Estimated by a model fitted to DFT

We ran surrogate r2SCAN+rVV10 on the Sc4C3(110) [I-43d]/Cs2SnCl6(110) [Fm-3m] interface and found that its work of interfacial separation is 1.6 J/m².